Within ML-r²SCAN+rVV10, AuInS2 in P-421m is found to have a spin-orbit-corrected cohesive energy E$_{coh}$ of 3.64 eV/atom. trigonal Zr$_{4}$NiTe$_{8}$ in P-3m1, #164 was studied in ML-r²SCAN+rVV10, where its spin-orbit-corrected cohesive energy E$_{coh}$ equals 4.47 eV/atom. CdZnMn2Te4 in P-42m was studied in ML-r²SCAN+rVV10, where its spin-orbit-corrected cohesive energy E$_{coh}$ equals 2.85 eV/atom. Within ML-r2SCAN, cubic W$_{4}$TaHf in F-43m, #216 is found to have a spin-orbit-corrected cohesive energy E$_{coh}$ of 7.41 eV/atom. Within ML-r2SCAN, tetragonal Mg$_{6}$Fe$_{5}$Cu$_{6}$Si$_{2}$Ni$_{5}$ in I4/mmm, #139 is found to have a spin-orbit-corrected cohesive energy E$_{coh}$ of 3.81 eV/atom. Within ML-r2SCAN, tetragonal Ba$_{6}$CaHfB$_{6}$O$_{18}$ in I-4, #82 is found to have a spin-orbit-corrected cohesive energy E$_{coh}$ of 6.52 eV/atom. tetragonal C$_{6}$H$_{6}$Ag$_{2}$N$_{4}$Ge in P-4, #81 was studied in ML-r²SCAN+rVV10, where its spin-orbit-corrected cohesive energy E$_{coh}$ equals 4.68 eV/atom. Within ML-r²SCAN+rVV10, tetragonal SnZnRb$_{2}$Se$_{4}$ in I-42m, #121 is found to have a spin-orbit-corrected cohesive energy E$_{coh}$ of 3.13 eV/atom. Within ML-r2SCAN, tetragonal In$_{4}$Pd$_{3}$Ba$_{2}$Sb in P-4m2, #115 is found to have a spin-orbit-corrected cohesive energy E$_{coh}$ of 3.46 eV/atom. tetragonal Pt$_{10}$AlHf$_{15}$Ba in P4/mmm, #123 was studied in ML-r2SCAN, where its spin-orbit-corrected cohesive energy E$_{coh}$ equals 6.34 eV/atom. KTlCo2F6 in Fm-3m was studied in ML-r2SCAN, where its spin-orbit-corrected cohesive energy E$_{coh}$ equals 4.02 eV/atom. Within ML-r2SCAN, monoclinic Al$_{5}$Bi$_{4}$AsPtO$_{17}$ in C2/m, #12 is found to have a spin-orbit-corrected cohesive energy E$_{coh}$ of 4.98 eV/atom. monoclinic Rh$_{12}$AgNi$_{4}$Fe$_{3}$Ga$_{8}$La$_{4}$ in Cm, #8 was studied in ML-r2SCAN, where its spin-orbit-corrected cohesive energy E$_{coh}$ equals 4.82 eV/atom. Within ML-r2SCAN, orthorhombic Mg$_{3}$In$_{3}$Ge$_{12}$Bi$_{12}$Au$_{2}$ in Immm, #71 is found to have a spin-orbit-corrected cohesive energy E$_{coh}$ of 2.60 eV/atom. tetragonal In$_{4}$GaPd$_{3}$Y$_{2}$ in P-4m2, #115 was studied in ML-r2SCAN, where its spin-orbit-corrected cohesive energy E$_{coh}$ equals 3.85 eV/atom. Within ML-r²SCAN+rVV10, tetragonal BiYS in P4/nmm, #129 is found to have a spin-orbit-corrected cohesive energy E$_{coh}$ of 4.65 eV/atom.